| formula | symmetry | functional | Debye temperature θ_D [K] |
|---|---|---|---|
| YFe3Al8 | R3m | ML-r2SCAN | 577 |
| K2YHfAu4 | P4/mmm | ML-r2SCAN | 165 |
| HfZr2Pt9 | P4/mmm | ML-r2SCAN | 326 |
| K2TiTe3 | P21/c | ML-r2SCAN+rVV10 | 137 |